Estimated by a model fitted to DFT

{"formula": "silicon", "case": "Sn in place of one Si atom beside Be in place of one Si atom", "xc": "surrogate HSE06", "remark": "shallow levels aren't counted", "energy of the 0/-1 transition above the valence band top [eV]": 0.1}
{"formula": "4H-SiC", "sg": "P63mc", "case": "N_C substitution next to substitutional Se on the C sublattice", "xc": "ML-predicted HSE06", "remark": "shallow levels aren't counted", "transition level above valence band (+3/+1) [eV]": 1.96}
{"formula": "HfZrO4", "sg": "Pc", "case": "Ba on the Hf site next to a Ge_Hf substitution, an ordered alloy", "xc": "estimated HSE06", "remark": "shallow levels aren't counted", "position of the +1/0 level above the VBM [eV]": 0.75}
{"formula": "monoclinic HfO2", "case": "single S atom replacing O and Na at an interstitial site side by side", "xc": "estimated HSE06", "remark": "shallow levels aren't counted", "location of ε(+7/+5) above the valence band edge [eV]": 0.75}
{"formula": "monoclinic ZrO2", "case": "Ni_Zr-Cu_i pair", "xc": "ML-estimated HSE06", "remark": "shallow levels aren't counted", "-1/-2 level relative to the VBM [eV]": 4.63}
{"formula": "litharge-type SnO", "case": "Ag_Sn substitution next to a Li_Sn substitution", "xc": "surrogate HSE06", "remark": "shallow levels aren't counted", "transition level above valence band (-1/-2) [eV]": 0.48}
{"formula": "diamond (C)", "case": "single Cl interstitial adjacent to Sn at a site normally held by C", "xc": "surrogate HSE06", "remark": "shallow levels aren't counted", "+1/0 ionization level above the VBM [eV]": 2.88}
{"formula": "rhombohedral LaAlO3", "sg": "R-3c", "case": "Ga on La's site next to Mg on Al's site", "xc": "surrogate HSE06", "remark": "shallow levels aren't counted", "E(-1/-3) − E_VBM [eV]": 4.74}
{"formula": "β-Ga2O3", "sg": "C2/m", "case": "substitutional Mo on the Ga sublattice paired with S replacing an O atom", "xc": "ML-HSE06", "remark": "shallow levels aren't counted", "+3/+2 level relative to the VBM [eV]": 1.38}
{"formula": "wurtzite ZnO", "sg": "P63mc", "case": "single Cr interstitial adjacent to substitutional F on the O site", "xc": "ML-estimated HSE06", "remark": "shallow levels aren't counted", "ε(+2/+1) − E_V [eV]": 1.74}
{"formula": "β-Si3N4", "case": "interstitial Be next to interstitial C", "xc": "ML-HSE06", "remark": "shallow levels aren't counted", "0/-2 ionization level above the VBM [eV]": 4.86}
{"formula": "wurtzite AlN", "case": "nearest-neighbor pair of substitutional O on the N sublattice and La on the Al site", "xc": "surrogate HSE06", "remark": "shallow levels aren't counted", "transition level above valence band (+1/-1) [eV]": 4.9}
{"formula": "gallium mononitride", "case": "interstitial vanadium atom adjacent to a substitutional S impurity at the N site", "xc": "estimated HSE06 hybrid DFT", "remark": "shallow levels aren't counted", "(0/+) thermodynamic transition level above the valence band edge [eV]": 3.13}
{"formula": "crystalline InGaZnO4, with Ga and Zn ordered in rows", "case": "Li on Zn's site next to P on O's site", "xc": "estimated HSE06", "remark": "shallow levels aren't counted", "energy of the 0/-1 transition above the valence band top [eV]": 2.48}
{"formula": "α-Al2O3", "case": "B at an Al site paired with an extra, interstitial Cu atom", "xc": "surrogate HSE06", "remark": "shallow levels aren't counted", "thermodynamic charge transition level (+1/0) from the valence band [eV]": 6.15}
{"formula": "hexagonal La2O3", "sg": "P-3m1", "case": "one Be atom in an interstitial position paired with Hf on the La sublattice at nearest-neighbour distance", "xc": "estimated HSE06", "remark": "shallow levels aren't counted", "+1/-1 thermodynamic level (from VBM) [eV]": 4.9}
{"formula": "bixbyite In2O3", "case": "extra, interstitial C atom next to interstitial H", "xc": "surrogate HSE06", "remark": "shallow levels aren't counted", "+3/+1 level, VBM-referenced [eV]": 1.82}
{"formula": "ZB InP", "case": "Ga_P-S_P pair", "xc": "ML-estimated HSE06", "remark": "shallow levels aren't counted", "transition level above valence band (+2/+1) [eV]": 0.26}
{"formula": "In0.5Ga0.5As, with In and Ga in alternate (001) planes (the real alloy is mostly random)", "case": "Cd at a site normally held by Ga next to Zn on the Ga sublattice", "xc": "estimated HSE06", "remark": "shallow levels aren't counted", "E(0/-1) − E_VBM [eV]": 0.06}
{"formula": "zinc-blende BN", "case": "Hf on B's site next to In on B's site", "xc": "ML-predicted HSE06", "remark": "shallow levels aren't counted", "+1/0 ionization level above the VBM [eV]": 4.73}